SbPPbSe4 (P-1); ML-G0W0 with spin-orbit coupling; predicted bandgap energy 1.8 eV
iron in gold at 500 K; ML-r2SCAN; free energy change per solute atom on segregation from the bulk to grain boundaries -0.1 eV
amorphous As0.52Te0.42Sb0.06; ML-r2SCAN+rVV10 (remark: a learned potential made the glass); density 5.4 g/cc
VCrSi (Pnma), (001) surface; ML-r2SCAN; work function Φ 4.2 eV
CaTl2N2 (R-3m); ML-HSE06; ion-clamped dielectric constant 10
Al (Fm-3m), dilute Si solute; ML-r2SCAN; heat of solution with respect to the pure elemental solute 0.7 eV
BaRuO4 (P6/mmm); ML-HSE06; ion-clamped dielectric constant 4.5
CdB6AsP (R-3m); ML-r2SCAN+rVV10; predicted bandgap energy 1.0 eV
amorphous Se0.84As0.16; ML-r2SCAN+D3 (remark: a learned potential made the glass); energy of formation 0.1 eV/atom
Sr2RuGa (R3m); ML-r2SCAN+rVV10; formation enthalpy -0.2 eV/atom
LiTlY2S4 (Cmcm); ML-r2SCAN (remark: without LO-TO splitting); highest optical phonon frequency at Γ 405 1/cm
single-layer BiOBr contacted by ZrTe2; ML-r2SCAN+rVV10; unrelaxed work of adhesion 0.2 J/m²
RbTbSe2 (0001) [R-3m]/YCuO2 (11-22) [P6_3/mmc] interface, coincidence cell 2; ML-r2SCAN+rVV10 with HSE06 band edges (remark: 4f levels left out); band offset VBM(RbTbSe2) − VBM(YCuO2) 2.4 eV
PtCoO2 (0001) [R-3m] contact on GeTe (11-20) [R3m]; ML-r2SCAN+rVV10 with HSE06 band edges (remark: this method failed a lab check); Φ_Bn 0.5 eV
antimony in cobalt at 750 K; ML-r2SCAN; free energy change per solute atom on segregation from the bulk to grain boundaries -0.7 eV
amorphous Ti0.44Ge0.33Si0.23O2; ML-r2SCAN (remark: a learned potential made the glass); ε(0) 10